junction between InAlP (In fraction 0.9375) and MgS0.5Se0.375Te0.125, coherently strained to (001)-oriented InP by ML-HSE06 + SOC (remark: this method failed a lab check) -> valence band lineup (first layer measured from the second layer) 0.95 eV
junction between AlGaN (Al fraction 0.1875) and In0.25Al0.5625Ga0.1875N, coherently strained to (10−10)-oriented GaN by ML-HSE06 + SOC (remark: this method failed a lab check) -> valence band lineup (first layer measured from the second layer) 0.01 eV
junction between AlGaN (Al fraction 0.375) and In0.1875Al0.5Ga0.3125N, coherently strained to (0001)-oriented GaN by ML-HSE06 + SOC (remark: this method failed a lab check) -> valence band lineup (first layer measured from the second layer) -0.14 eV
Ge/Si0.78125Ge0.1875Sn0.03125 on Ge(001) by ML-HSE06 + SOC (remark: this method failed a lab check) -> valence band lineup (first layer measured from the second layer) 0.40 eV
junction between SiGe (Ge fraction 0.53125) and SiGe (Ge fraction 0.375), coherently strained to (001)-oriented Si0.75Ge0.25 by ML-HSE06 + SOC (remark: this method failed a lab check) -> valence band lineup (first layer measured from the second layer) 0.17 eV
junction between InP and In0.0625Al0.0625Ga0.875Sb, coherently strained to (001)-oriented GaSb by ML-HSE06 + SOC (remark: this method failed a lab check) -> valence band lineup (first layer measured from the second layer) -0.81 eV
junction between MgS0.4375Se0.4375Te0.125 and InP, coherently strained to (110)-oriented InP by ML-HSE06 + SOC (remark: this method failed a lab check) -> valence band lineup (first layer measured from the second layer) -1.03 eV
junction between HgMgTe (Hg fraction 0.6875) and CdMgTe (Cd fraction 0.6875), coherently strained to (001)-oriented Zn0.125Cd0.875Te by ML-HSE06 + SOC (remark: this method failed a lab check) -> valence band lineup (first layer measured from the second layer) 0.36 eV
junction between GaAs and Hg0.0625Zn0.375Mg0.5625Se0.8125Te0.1875, coherently strained to (001)-oriented GaSb by ML-HSE06 + SOC (remark: this method failed a lab check) -> valence band lineup (first layer measured from the second layer) 1.10 eV
junction between GaSb and ZnMgSe (Zn fraction 0.5), coherently strained to (001)-oriented In0.5Al0.5P by ML-HSE06 + SOC (remark: this method failed a lab check) -> valence band lineup (first layer measured from the second layer) 2.38 eV
junction between CdZnO (Cd fraction 0.0625) and InAlN (In fraction 0.1875), coherently strained to (0001)-oriented GaN by ML-HSE06 + SOC (remark: this method failed a lab check) -> valence band lineup (first layer measured from the second layer) 0.43 eV
junction between CdSe and ZnMgTe (Zn fraction 0.25), coherently strained to (001)-oriented InP by ML-HSE06 + SOC (remark: this method failed a lab check) -> valence band lineup (first layer measured from the second layer) -0.51 eV
In0.375Al0.625As0.5625P0.4375/AlAs on In0.6875Ga0.3125P(001) by ML-HSE06 + SOC (remark: this method failed a lab check) -> valence band lineup (first layer measured from the second layer) 0.00 eV
junction between InGaAs (In fraction 0.5625) and In0.375Al0.625As0.8125Sb0.1875, coherently strained to (001)-oriented GaSb by ML-HSE06 + SOC (remark: this method failed a lab check) -> valence band lineup (first layer measured from the second layer) 0.13 eV
junction between GaAsSb (Sb fraction 0.625) and In0.3125Al0.6875As0.5P0.5, coherently strained to (001)-oriented InP by ML-HSE06 + SOC (remark: this method failed a lab check) -> valence band lineup (first layer measured from the second layer) 0.95 eV
junction between Hg0.25Zn0.5625Cd0.1875Se0.4375Te0.5625 and MgS0.0625Se0.5625Te0.375, coherently strained to (001)-oriented GaSb by ML-HSE06 + SOC (remark: this method failed a lab check) -> valence band lineup (first layer measured from the second layer) 0.80 eV
MgS0.75Te0.25/In0.0625Al0.9375As0.4375P0.5625 on In0.25Al0.75As(001) by ML-HSE06 + SOC (remark: this method failed a lab check) -> valence band lineup (first layer measured from the second layer) -0.72 eV
junction between InAlN (In fraction 0.1875) and AlGaN (Al fraction 0.125), coherently strained to (10−10)-oriented In0.25Al0.75N by ML-HSE06 + SOC (remark: this method failed a lab check) -> valence band lineup (first layer measured from the second layer) -0.26 eV
junction between In0.8125Al0.125Ga0.0625As and Hg0.1875Zn0.8125Se0.0625Te0.9375, coherently strained to (001)-oriented AlAs0.5Sb0.5 by ML-HSE06 + SOC (remark: this method failed a lab check) -> valence band lineup (first layer measured from the second layer) -0.23 eV
Si0.53125Ge0.46875/Si0.15625Ge0.84375 on Si(001) by ML-HSE06 + SOC (remark: this method failed a lab check) -> valence band lineup (first layer measured from the second layer) -0.40 eV
junction between InGaAs (In fraction 0.875) and Hg0.1875Cd0.8125Se0.25Te0.75, coherently strained to (001)-oriented Zn0.25Cd0.75Se by ML-HSE06 + SOC (remark: this method failed a lab check) -> valence band lineup (first layer measured from the second layer) -0.19 eV
junction between In0.6875Ga0.3125P0.9375Sb0.0625 and CdS, coherently strained to (001)-oriented InP by ML-HSE06 + SOC (remark: this method failed a lab check) -> valence band lineup (first layer measured from the second layer) 1.11 eV
junction between InGaAs (In fraction 0.75) and CdMgSe (Cd fraction 0.125), coherently strained to (001)-oriented InP by ML-HSE06 + SOC (remark: this method failed a lab check) -> valence band lineup (first layer measured from the second layer) 1.67 eV
junction between GaSb and Al0.5Ga0.5As0.5625Sb0.4375, coherently strained to (001)-oriented InP by ML-HSE06 + SOC (remark: this method failed a lab check) -> valence band lineup (first layer measured from the second layer) 0.74 eV
junction between In0.5Al0.0625Ga0.4375As and AlSb, coherently strained to (001)-oriented GaAs by ML-HSE06 + SOC (remark: this method failed a lab check) -> valence band lineup (first layer measured from the second layer) -0.59 eV
Ge/In0.125Al0.4375Ga0.4375P on InP(001) by ML-HSE06 + SOC (remark: this method failed a lab check) -> valence band lineup (first layer measured from the second layer) 1.00 eV
junction between In0.0625Al0.8125Ga0.125N and AlN, coherently strained to (0001)-oriented GaN by ML-HSE06 + SOC (remark: this method failed a lab check) -> valence band lineup (first layer measured from the second layer) 0.02 eV
Si0.9375Ge0.0625/In0.9375Ga0.0625P on Si0.75Ge0.25(001) by ML-HSE06 + SOC (remark: this method failed a lab check) -> valence band lineup (first layer measured from the second layer) -0.10 eV
Al0.8125Ga0.1875As/In0.0625Ga0.9375As on InP0.9375Sb0.0625(001) by ML-HSE06 + SOC (remark: this method failed a lab check) -> valence band lineup (first layer measured from the second layer) -0.45 eV
junction between Al0.6875Ga0.3125As0.875P0.125 and Al0.1875Ga0.8125As0.125P0.875, coherently strained to (001)-oriented GaAs by ML-HSE06 + SOC (remark: this method failed a lab check) -> valence band lineup (first layer measured from the second layer) -0.09 eV
junction between InAlN (In fraction 0.125) and In0.0625Al0.1875Ga0.75N, coherently strained to (0001)-oriented AlN by ML-HSE06 + SOC (remark: this method failed a lab check) -> valence band lineup (first layer measured from the second layer) -0.48 eV
junction between InGaAs (In fraction 0.25) and Zn0.875Cd0.125Se0.9375Te0.0625, coherently strained to (110)-oriented GaAs by ML-HSE06 + SOC (remark: this method failed a lab check) -> valence band lineup (first layer measured from the second layer) 0.85 eV